A fitted model's guesses for possibly hypothetical materials (not calculations).

We ran ML-r²SCAN+rVV10 on a cubic Ge(111)/cubic BaSnO3(100) junction, coincidence cell 2 and found that its dipole-induced potential shift at the interface is 0.66 eV.
When a hexagonal Ti2InN(0001)/orthorhombic RuGa2(001) junction, coincidence cell 2 is calculated with ML-r²SCAN+rVV10, the dipole-induced potential shift at the interface is 0.42 eV.
When a hexagonal InN(11-20)/monoclinic BaTi2O5(10-1) junction is calculated with ML-r²SCAN+rVV10, the dipole-induced potential shift at the interface is -0.20 eV.
When P6/mmm NbAu2(10-10) on P21/c NdSe2(100) is calculated with ML-r²SCAN+rVV10, the dipole-induced potential shift at the interface is -0.58 eV.
We ran ML-r²SCAN+rVV10 on a monoclinic CuAl(11-2)/trigonal La2O3(0001) junction and found that its dipole-induced potential shift at the interface is 1.71 eV.
We ran ML-r²SCAN+rVV10 on R-3m KLaTe2(10-11) on I41/a SrWO4(001) and found that its dipole-induced potential shift at the interface is 0.09 eV.
We ran ML-r²SCAN+rVV10 on an orthorhombic ZnSb(010)/monoclinic SrBi2O4(100) junction and found that its dipole-induced potential shift at the interface is 1.37 eV.
When a trigonal Ba5Nb4O15(0001)/trigonal SrMg2Bi2(0001) junction, coincidence cell 2 is calculated with ML-r²SCAN+rVV10, the dipole-induced potential shift at the interface is -1.96 eV.
When a cubic La2Zr2O7(110)/cubic K3OI(100) junction is calculated with ML-r²SCAN+rVV10, the dipole-induced potential shift at the interface is 1.60 eV.
We ran ML-r²SCAN+rVV10 on an orthorhombic NiSi(001)/cubic MgSe(100) junction and found that its dipole-induced potential shift at the interface is 0.93 eV.
We ran ML-r²SCAN+rVV10 on a tetragonal MgGeP2(101)/orthorhombic GdGaO3(001) junction and found that its dipole-induced potential shift at the interface is 0.53 eV.
We ran ML-r²SCAN+rVV10 on an orthorhombic CsS(101)/SnSe(100) [Pnma] junction and found that its dipole-induced potential shift at the interface is -1.45 eV.
We ran ML-r²SCAN+rVV10 on an orthorhombic ZnGeN2(010)/hexagonal SrAs(10-10) junction and found that its dipole-induced potential shift at the interface is 1.93 eV.
When a cubic KF(100)/trigonal La2O3(0001) junction is calculated with ML-r²SCAN+rVV10, the dipole-induced potential shift at the interface is -1.64 eV.
When a tetragonal NiSi3P4(100)/tetragonal CuAlSe2(101) junction is calculated with ML-r²SCAN+rVV10, the dipole-induced potential shift at the interface is 0.25 eV.
When a trigonal SnSe2(0001)/cubic RuSi(110) junction is calculated with ML-r²SCAN+rVV10, the dipole-induced potential shift at the interface is 0.28 eV.
We ran ML-r²SCAN+rVV10 on Fm-3m InTe(111) on P-3m1 CaMg2As2(0001) and found that its dipole-induced potential shift at the interface is 0.71 eV.
When a tetragonal Fe2B(101)/cubic Rb2SnCl6(111) junction is calculated with ML-r²SCAN+rVV10, the dipole-induced potential shift at the interface is 0.04 eV.
We ran ML-r²SCAN+rVV10 on a rhombohedral KErS2(0001)/trigonal ZrS2(0001) junction and found that its dipole-induced potential shift at the interface is -3.45 eV.
When Fm-3m ZrN(100) on P63mc InN(11-20) is calculated with ML-r²SCAN+rVV10, the dipole-induced potential shift at the interface is -2.30 eV.
When an orthorhombic CuTe(001)/hexagonal MoSe2(0001) junction is calculated with ML-r²SCAN+rVV10, the dipole-induced potential shift at the interface is -0.09 eV.
When 4H SiC(11-20) on Fm-3m BaO(100), fit 2 is calculated with ML-r²SCAN+rVV10, the dipole-induced potential shift at the interface is 3.95 eV.
We ran ML-r²SCAN+rVV10 on I4/mmm Pa(110) on F-43m BeS(110) and found that its dipole-induced potential shift at the interface is -0.55 eV.
We ran ML-r²SCAN+rVV10 on Pnma SrHfO3(001) on I-42d AgInS2(110) and found that its dipole-induced potential shift at the interface is -1.01 eV.
When Immm Sr2PdO3(001) on Pbcn Rh2S3(100) is calculated with ML-r²SCAN+rVV10, the dipole-induced potential shift at the interface is -2.20 eV.
When R-3m Ba3V2O8(01-12) on I4/mmm BaO2(001) is calculated with ML-r²SCAN+rVV10, the dipole-induced potential shift at the interface is -0.22 eV.
We ran ML-r²SCAN+rVV10 on an orthorhombic NiGe(011)/orthorhombic BaCO3(001) junction, coincidence cell 4 and found that its dipole-induced potential shift at the interface is 2.48 eV.
When an orthorhombic YSi(010)/rhombohedral Bi2Te3(0001) junction is calculated with ML-r²SCAN+rVV10, the dipole-induced potential shift at the interface is -1.89 eV.
We ran ML-r²SCAN+rVV10 on a rhombohedral Bi2Se3(0001)/hexagonal Sr3GaN3(0001) junction and found that its dipole-induced potential shift at the interface is 1.25 eV.
When R-3m Sb(0001) on P4mm BaTiO3(100) is calculated with ML-r²SCAN+rVV10, the dipole-induced potential shift at the interface is -0.40 eV.
When Pnma LaGaO3(001) on I4/mmm La2O2Te(103) is calculated with ML-r²SCAN+rVV10, the dipole-induced potential shift at the interface is 0.47 eV.
When a trigonal SrMg2Sb2(10-11)/cubic YN(100) junction is calculated with ML-r²SCAN+rVV10, the dipole-induced potential shift at the interface is 0.62 eV.